ML estimates for real and hypothetical materials (not simulated directly)

Calculations on the (20-1) surface of AuPb2Te4 [P2/m, monoclinic] with ML-r²SCAN yield an E_vac − EF of 4.85 eV.
Calculations on Rb4BeCd2Te13 [Iba2, orthorhombic] with ML-HSE yield an estimated band gap Eg of 1.48 eV.
With ML-r²SCAN, we obtain for BaAcAlSe4 [P21/m, monoclinic] a ΔHf of -1.93 eV/atom.
Calculations on Ta2Pd4Ir3Al6 [R3m, rhombohedral] with ML-r²SCAN yield a bulk modulus of 201 GPa.
With ML-r²SCAN, we obtain for YCoZn4 [F-43m, cubic] a ΔHf of -0.23 eV/atom.
With ML-r2SCAN with HSE06 band edges, we obtain for the Sn_Cu defect in KCu2NbS4 [Ama2, orthorhombic] (under the most favorable growth conditions for the defect) (remark: further charges may be stable) a formation energy ΔEf with the Fermi level at the center of the bandgap of 1.51 eV.
With ML-HSE, we obtain for the (221) surface of Ba3Sc2AsPO10 [P42/mnm, tetragonal] (from the bulk band edges) an ionization potential of 5.35 eV.
With ML-r2SCAN+U, we obtain for Sr2MgFeCd2F14 [C2/c] a ΔHf of -3.13 eV/atom.
With ML-r2SCAN+rVV10, we obtain for defect chalcopyrite ZnAl2Te4 a hole effective mass of 0.66 mₑ.
With ML-r2SCAN+rVV10 with HSE06 band edges, we obtain for P42/mnm MnO2(100) on I-42d CuInS2(101) a hole barrier from MnO2 into CuInS2 of -0.99 eV.
Calculations on Co13O16 [R-3m, rhombohedral] with ML-HSE yield an estimated band gap Eg of 2.38 eV.
Calculations on the W_Nb defect in Sr2NbN3 [C2/c, monoclinic] with ML-HSE (remark: further charges may be stable) yield a (+/0) charge transition level above the VBM of 2.70 eV.
With ML-PBE0, we obtain for Ra3SnRu2F18 [P-1, triclinic] a ΔHf of -2.89 eV/atom.
With ML-r2SCAN+rVV10, we obtain for Cs3Ge2Cl9 [P3m1, trigonal] a hole effective mass of 2.03 mₑ.
Calculations on the ZnMgSe (Zn content 31.25%)/InGaAs (In content 75%) heterojunction, pseudomorphic on Zn0.625Cd0.375Se(001) with ML-HSE06 + spin-orbit coupling (remark: this method failed a lab check) yield an electron barrier from Zn0.3125Mg0.6875Se into In0.75Ga0.25As of -0.98 eV.
With ML-r2SCAN+rVV10 with HSE06 band edges, we obtain for the LiZnP(110)/BP(110) interface a hole barrier from LiZnP into BP of -0.09 eV.
With ML-r2SCAN+rVV10, we obtain for C16H11FO4 [P-1, triclinic] a hole effective mass of 9.2 mₑ.
Calculations on Pb3V2O8 [C2, monoclinic] with ML-r²SCAN yield an optical permittivity ε_opt of 4.93.
With ML-HSE, we obtain for Zr3Au4Ni2 [P-62m, hexagonal] an estimated band gap Eg of 0.00 eV.
With ML-r2SCAN+rVV10, we obtain for CsScTe2 [R-3m, rhombohedral] an estimated band gap Eg of 1.04 eV.
With ML-r²SCAN, we obtain for Sr3NTe [Pm-3m, cubic] a plasma energy ħω_p (r2SCAN) of 3.24 eV.
Calculations on Pb9Mn7O20 [C2, monoclinic] with ML-r²SCAN yield a bulk modulus of 75 GPa.
With ML-r2SCAN+rVV10, we obtain for the GaSb(110)/Zr4AlN3(0001) [P63/mmc] interface (remark: this method failed a lab check) a separation work of 2.65 J/m2.
Calculations on the WIr–H-terminated diamond(100) interface with ML-r²SCAN yield an interface energy of 3.20 J/m2.
Calculations on BaLuSiGe2 [Pca21, orthorhombic] with ML-r²SCAN yield an electrical resistivity at 300 K of 55 μΩ·cm.
With ML-r2SCAN+D3, we obtain for glassy Ga5Ge34Te61 (at.%) (remark: a learned potential made the glass) an energy of formation per atom of 0.02 eV/atom.
Calculations on the AlAsSb (Sb content 81.25%)/InGaSb (In content 12.5%) heterojunction, pseudomorphic on AlAs0.55Sb0.45(001) with ML-HSE06 + spin-orbit coupling (remark: this method failed a lab check) yield a hole barrier from AlAs0.1875Sb0.8125 into In0.125Ga0.875Sb of -0.67 eV.
Calculations on the (110) surface of TaSe4 [C2/c, monoclinic] (from the bulk band edges) with ML-HSE yield an ionization potential of 4.83 eV.
Calculations on VCrGa4O9 [P-43m, cubic] with ML-r2SCAN+U+rVV10 yield a ΔHf of -2.21 eV/atom.
With an ML model of a learned potential, we obtain for glassy (SiO2)0.832(TiO2)0.116(La2O3)0.053 a mass density (ρ) of 2.65 g/cm³.
With ML-r²SCAN, we obtain for Rh2IrAl [I4/mmm, tetragonal] a ΔHf of -0.53 eV/atom.
Calculations on Ca2ThC8O20 [P-1, triclinic] with ML-r²SCAN yield an estimated band gap Eg of 4.71 eV.